Estimates for ideal, clean interfaces

R32 Ni3S2 (10-11) covered by P6/mmm NbAu2 (11-20) / estimated r2SCAN+rVV10 / work of separation 2.35 J/m²
Pnma LaAsTe (001) covered by Fd-3m C (111) / estimated r2SCAN+rVV10 / work of separation 2.01 J/m²
P63/mmc Hf (10-10) covered by Pm-3n Nb3Pt (110) / estimated r2SCAN+rVV10 / work of separation 4.46 J/m²
I4/mmm ZrH2 (101) covered by I4/m Zr5Te4 (100) / estimated r2SCAN+rVV10 / work of separation 0.73 J/m²
Pna21 MgSiN2 (100) covered by I4/mmm In (110) / estimated r2SCAN+rVV10 (remark: this method failed a lab check: work of separation) / work of separation 1.14 J/m²
Im-3m Mo(100) on R-3m KNdTe2(10-11) / estimated r2SCAN+rVV10 (remark: this method failed a lab check: work of separation) / work of separation 1.22 J/m²
Pbam Ca2SnO4 (101) covered by Fm-3m Ca (111) / estimated r2SCAN+rVV10 (remark: this method failed a lab check: work of separation) / work of separation 2.03 J/m²
R-3m Bi (01-12) covered by Pm-3m CuAu3 (110) / estimated r2SCAN+rVV10 / work of separation 1.5 J/m²
Ga (010)–Al-terminated γ-LiAlO2-type LiAlO2 (101) interface / estimated r2SCAN+rVV10 (remark: this method failed a lab check: a work of adhesion's change between two substrates) / work of separation 1.15 J/m²
Pbcn AlTaO4(010) on R-3m KNdTe2(10-14) / estimated r2SCAN+rVV10 / work of separation 1.05 J/m²
I-43m Pd16S7 (110) covered by P63/mmc Ti2GaN (0001) / estimated r2SCAN+rVV10 / work of separation 4.74 J/m²
P42/nmc HgI2 (001) covered by P-6m2 WC (10-10) / estimated r2SCAN+rVV10 (remark: this method failed a lab check: work of separation) / work of separation 0.42 J/m²